A fitted model's guesses for known or invented materials (not calculations).

Calculations on the intermetallic Gd₂Co₂W (001) surface (No. 71) with ML-r2SCAN meta-GGA yield a work function of 2.4 eV.
Calculations on SiMo₈WN₄ (No. 63) with ML-r2SCAN meta-GGA yield a shear modulus of 142 GPa.
Calculations on the cubic PbSe(110)/cubic YP(100) interface with ML-r2SCAN+rVV10 (remark: this method failed a lab check) yield a work of separation of 0.7 J/m².
With ML-r2SCAN meta-GGA, we obtain for AgSr2GaSe4 (I-42m) an electronic permittivity by r2SCAN of 6.3.
Calculations on Zn migration by the vacancy mechanism in ZnPd5P (P4/mmm) (path: the easiest) with ML-r2SCAN on a learned potential's paths yield a migration barrier of 2.2 eV.
Calculations on amorphous SiO₂/HfO₂ with a mixed-oxide dipole layer (75% Sm, 25% Nd) with ML-r2SCAN meta-GGA (remark: a learned potential made the glass; this method failed a lab check; the HfO2 is largely crystalline) yield a threshold shift of -0.52 V.
Calculations on Cd(0001)/Zr-terminated CaZrO₃(010) (orthorhombic perovskite type) with ML-r2SCAN+rVV10 with HSE06 band edges yield an electron barrier of 2.0 eV.
Calculations on a P vacancy in BeGeAsP (No. 24) with ML-DD-RSH-CAM (remark: further charges may be stable) yield a transition level above valence band (+1/0) of 0.5 eV.
Calculations on a K atom occupying a Ba lattice site in intermetallic BaMg₅Bi₄ (No. 164) with ML-r2SCAN+rVV10 with HSE06 band edges (remark: further charges may be stable) yield a transition level above valence band (0/-1) of 0.0 eV.
With ML-r2SCAN+U, we obtain for CoPdPt₂O₆ (cobalt palladium platinum oxide) (No. 65) (300 K) an isotopically pure lattice thermal conductivity of 29 W/(m K).
With ML-r2SCAN+rVV10, we obtain for amorphous Nb₂₁.₂Zr₈.₆O₇₀.₂ (remark: a learned potential made the glass) a Young's modulus of 84 GPa.
Calculations on amorphous GeAsTeS (atomic ratio Ge:As:Te:S = 29:33:33:5) with ML-r2SCAN+D3 (remark: a learned potential made the glass) yield a predicted gap without tail states of 1.1 eV.